Surrogate-model predictions

1. film of tetragonal Cs2HgO2(001) on orthorhombic OsP2(101): surrogate r2SCAN+rVV10 interface separation energy 0.63 J/m2
2. film of hexagonal Ti2GaC(0001) on rhombohedral RbSmS2(0001): surrogate r2SCAN+rVV10 (remark: this method failed a lab check: work of separation) interface separation energy 0.42 J/m2
3. P-3m1 Co2AlSi2(0001) on R-3m PdCoO2(01-12): surrogate r2SCAN+rVV10 interface separation energy 2.25 J/m2
4. film of cubic Fe(100) on CsCl-type HoRh(110): surrogate r2SCAN+rVV10 interface separation energy 3.29 J/m2
5. film of tetragonal TiGa3(001) on orthorhombic Sr2Si(001): surrogate r2SCAN+rVV10 (remark: this method failed a lab check: work of separation) interface separation energy 1.45 J/m2
6. film of hexagonal Ti(0001) on tetragonal NbPd3(001): surrogate r2SCAN+rVV10 interface separation energy 5.11 J/m2
7. film of Td-TaIrTe4(001) on hexagonal Hf(0001): surrogate r2SCAN+rVV10 interface separation energy 1.7 J/m2
8. film of tetragonal PdHg(111) on half-Heusler TaRuSb(110): surrogate r2SCAN+rVV10 (remark: this method failed a lab check: work of separation) interface separation energy 2.67 J/m2
9. La(111) bonded to LiYF4(112): surrogate r2SCAN+rVV10 (remark: this method failed a lab check: a work of adhesion's change between two substrates) work of interfacial separation per unit area 0.71 J/m2
10. Cu(001) bonded to Sc2O3(110): surrogate r2SCAN+rVV10 (remark: this method failed a lab check: a work of adhesion's change between two substrates) work of interfacial separation per unit area 1.25 J/m2
11. film of cubic FeCo(110) on oP10-CrB4(101): surrogate r2SCAN+rVV10 interface separation energy 4.3 J/m2
12. film of cubic C(110) on rhombohedral ZnSnF6(01-12): surrogate r2SCAN+rVV10 interface separation energy 0.49 J/m2